These calculated values have been blurred a little, so none is exact.

For the hole barrier for the Ni3B/α-Ga2O3(0001) interface (remark: this method failed its lab check), the approximate r2SCAN with HSE06 band edges value is about 4.02 eV.
The metastable transition level above valence band (0/-1) obtained with approximate HSE06 for a pair made of H at an interstitial site and a N-for-O substitution (H_i–N_O) in orthorhombic HfO2 (Pca21, No. 29) is 6.09 eV.
Q: What is the approximate HSE06 binding energy (positive if they attract) (Al_Hf(0) + Sn_Hf(0) → Al_Hf–Sn_Hf(0)) for Al on Hf's site next to Sn on Hf's site in monoclinic HfO2 (P21/c)? A: 0.20 eV.
The entry for LaOBr on BiOBr (remark: this method failed a lab check: barrier for holes) records the approximate r2SCAN+rVV10 with HSE06 band edges hole barrier from the lower sheet into the upper as about 0.2 eV.
For a pair made of a N-for-O substitution and a F-for-O substitution (NO–FO) in rutile SnO2 (P42/mnm, No. 136), the binding energy (positive if they attract) (between neutral defects) expected from approximate HSE06 is 1.2 eV.
In approximate HSE06, the metastable transition level below conduction band (+2/+1) associated with a pair made of an O vacancy and a Mg-for-Ti substitution (VO–MgTi) in tetragonal TiSrO3 (I4/mcm, No. 140) (remark: sensitive to the host's soft mode; the perfect host can distort, which the reference lacks; the host may rearrange around Mg_Ti–v_O(+2)) is 2.52 eV.
The approximate r2SCAN+rVV10 with HSE06 band edges conduction offset (film less substrate) for a cubic SiGe(110)/orthorhombic RuAs2(010) stack is about 0.84 eV.
As for the largely disordered LaTc/amorphous Al2O3 interface, with 4.5 interfacial O atoms per nm² (remark: a learned potential made the glass), the unrelaxed work of separation with approximate r²SCAN comes out at about 2.85 J/m².
